These calculated values have been blurred a little, so none is exact

{"compound": "silicon", "system": "Zn_Si center", "method": "approximate HSE06", "transition level below conduction band (0/-1) [eV]": 0.48}
{"compound": "La2O3", "space_group": "P-3m1", "system": "Ca migration by the vacancy mechanism, hexagonal, on La's site, paired with a vacancy of La, charge -4", "method": "approximate HSE06", "remark": "The guest and the vacancy have formal charges of one sign, so they may repel, and be kept together only by the definition", "migration barrier (within the (0 0 1) plane) [eV]": 1.57}
{"compound": "α-quartz GeO2", "space_group": "P3121", "system": "Al on Ge's site next to a vacancy of O", "method": "approximate HSE06", "binding energy (positive if they attract) (between neutral defects) [eV]": 1.55}
{"compound": "zinc-blende boron nitride", "system": "vacancy-mediated gallium diffusion on the boron sublattice, triply negative", "method": "approximate HSE06", "migration barrier (in all three dimensions) [eV]": 3.82}
{"compound": "ZrO2", "space_group": "P21/c", "system": "In migration by the interstitial mechanism, monoclinic, charge +3", "method": "approximate r2SCAN", "migration barrier (within the (-1 0 2) plane) [eV]": 2.53}
{"compound": "monoclinic hafnia", "system": "N_i–H_i center", "method": "approximate HSE06", "remark": "the host may rearrange around H_i–N_i(-4); H_i–N_i(-4) may not be converged; H_i–N_i can rearrange into a lower defect; N_i(-3) can rearrange into a lower defect; the host may rearrange around N_i(-3); N_i can rearrange into a lower defect", "binding energy (positive if they attract) (H_i(-1) + N_i(-3) → H_i–N_i(-4)) [eV]": -0.73}
{"compound": "HfZrO4", "space_group": "Pc", "system": "N on O's site next to Ta on Hf's site, an ordered alloy", "method": "approximate HSE06", "transition level above valence band (+2/0) [eV]": 1.56}
{"compound": "4H-silicon carbide", "system": "vanadium diffusing interstitially, doubly positive, unpaired electrons: 3", "method": "approximate r2SCAN", "migration barrier (within the (0 0 1) plane) [eV]": 3.3}
{"compound": "zinc-blende SiGe", "space_group": "F-43m", "system": "Sb_Si–Sb_Si center, an ordered alloy", "method": "approximate HSE06", "binding energy (positive if they attract) (between neutral defects) [eV]": 0.22}
{"compound": "gallium(III) arsenide", "system": "V_As–Ga_As center", "method": "approximate HSE06", "remark": "Ga_As–v_As can rearrange into a lower defect", "transition level below conduction band (0/-1) [eV]": 0.66}
{"compound": "alpha-aluminum oxide", "space_group": "R-3c", "system": "Zn_Al–N_O center", "method": "approximate HSE06", "remark": "the host may rearrange around N_O–Zn_Al(+3)", "transition level above valence band (+3/+2) [eV]": 0.9}
{"compound": "hcp cobalt", "system": "vacancy-mediated platinum diffusion on the cobalt sublattice", "method": "approximate r2SCAN", "migration barrier (in all three dimensions) [eV]": 0.71}
{"compound": "monoclinic IGZO", "space_group": "P2/m", "system": "H_i–Ga_Zn center, an ordered alloy", "method": "approximate HSE06", "binding energy (positive if they attract) (Ga_Zn(+1) + H_i(+1) → Ga_Zn–H_i(+2)) [eV]": -0.54}
{"compound": "aluminum arsenide", "system": "V_Al–Be_Al center", "method": "approximate HSE06", "remark": "the host may rearrange around Be_Al–v_Al(0); Be_Al–v_Al can rearrange into a lower defect; v_Al(+1) can rearrange into a lower defect; v_Al can rearrange into a lower defect", "binding energy (positive if they attract) (Fermi level at the valence band's top) [eV]": 1.31}
{"compound": "α-quartz silicon dioxide", "system": "C_O–C_O center", "method": "approximate HSE06", "remark": "the host may rearrange around C_O–C_O(+2)", "transition level above valence band (+2/0) [eV]": 2.56}
{"compound": "gallium(III) nitride", "system": "C_N center", "method": "approximate HSE06", "transition level above valence band (0/-1) [eV]": 1.08}
{"compound": "ZnS", "space_group": "F-43m", "system": "Sn migration by the interstitial mechanism, zinc-blende, charge +2", "method": "approximate r2SCAN", "remark": "In r2SCAN a form with the displaced host atom further from the guest, or the host further rearranged, lies up to 0.2 eV below the lowest compact form", "migration barrier (in all three dimensions) [eV]": 0.45}
{"compound": "anatase titania", "system": "tantalum diffusing interstitially, net charge +5", "method": "approximate r2SCAN", "remark": "In r2SCAN a form with the displaced host atom further from the guest, or the host further rearranged, lies up to 0.3 eV below the lowest compact form", "migration barrier (in all three dimensions) [eV]": 2.5}
{"compound": "indium(III) phosphide", "system": "N_P–Cd_In center", "method": "approximate HSE06", "binding energy (positive if they attract) (between neutral defects) [eV]": -0.04}
{"compound": "alpha-SnO", "space_group": "P4/nmm", "system": "vacancy of O next to a vacancy of Sn", "method": "approximate HSE06", "binding energy (positive if they attract) (between neutral defects) [eV]": 1.81}
{"compound": "zircon-type ZrSiO4", "system": "phosphorus diffusing interstitially, net charge +5", "method": "approximate HSE06", "remark": "r2SCAN's barrier changed by -0.30 eV from the smaller supercell to the larger, so it may not be converged in the cell's size; In r2SCAN a form with the displaced host atom further from the guest, or the host further rearranged, lies up to 0.6 eV below the lowest compact form", "migration barrier (along [0 0 1]) [eV]": 1.6}
{"compound": "diamond-cubic Ge", "space_group": "Fd-3m", "system": "Al on Ge's site next to Bi on Ge's site", "method": "approximate HSE06", "binding energy (positive if they attract) (between neutral defects) [eV]": 1.31}
{"compound": "Y3Al5O12", "space_group": "Ia-3d", "system": "Sb migration by the interstitial mechanism, garnet, charge +5", "method": "approximate HSE06", "remark": "In r2SCAN a form with the displaced host atom further from the guest, or the host further rearranged, lies up to 0.6 eV below the lowest compact form", "migration barrier (in all three dimensions) [eV]": 2.73}
{"compound": "β-gallium(III) oxide", "space_group": "C2/m", "system": "O_i–F_O center", "method": "approximate HSE06", "remark": "F_O–O_i(0) has rearranged away from the named sites", "binding energy (positive if they attract) (between neutral defects) [eV]": 1.86}
{"compound": "zinc telluride", "system": "hydrogen diffusing interstitially, singly positive", "method": "approximate r2SCAN", "migration barrier (in all three dimensions) [eV]": 0.29}
{"compound": "2H-MoS2", "space_group": "P63/mmc", "system": "C on S's site next to P on S's site", "method": "approximate HSE06", "remark": "C_S–P_S(-2) has its parts in two layers; C_S–P_S(-3) has its parts in two layers; at or just beyond a band edge in HSE06", "transition level below conduction band (-2/-3) [eV]": 0.21}
{"compound": "BeO", "space_group": "P63mc", "system": "Cu migration by the vacancy mechanism, wurtzite, on Be's site, paired with a vacancy of Be, charge -2, unpaired electrons: 1", "method": "approximate HSE06", "migration barrier (within the (0 0 1) plane) [eV]": 1.55}
{"compound": "cuprite copper(I) oxide", "system": "nickel diffusing interstitially, net charge 0", "method": "approximate r2SCAN", "remark": "At the highest saddle the closed shell isn't the lowest electronic state", "migration barrier (in all three dimensions) [eV]": 0.55}
{"compound": "CuAu-I ordered InGaAs2", "system": "V_Ga–Te_As center, an ordered alloy", "method": "approximate HSE06", "remark": "v_Ga can rearrange into a lower defect", "binding energy (positive if they attract) (Fermi level at mid-gap) [eV]": 0.98}
{"compound": "bixbyite indium(III) oxide", "system": "manganese diffusing interstitially, doubly positive, unpaired electrons: 5", "method": "approximate HSE06", "migration barrier (in all three dimensions) [eV]": 0.32}
{"compound": "β-silicon nitride", "system": "V_Si–P_Si center", "method": "approximate HSE06", "remark": "the host may rearrange around P_Si–v_Si(-2); P_Si–v_Si can rearrange into a lower defect", "transition level below conduction band (-2/-3) [eV]": 2.73}
{"compound": "WSe2", "space_group": "P63/mmc", "system": "N migration by the interstitial mechanism, bulk 2H, charge 0, unpaired electrons: 1", "method": "approximate r2SCAN", "migration barrier (within the (0 0 1) plane) [eV]": 2.71}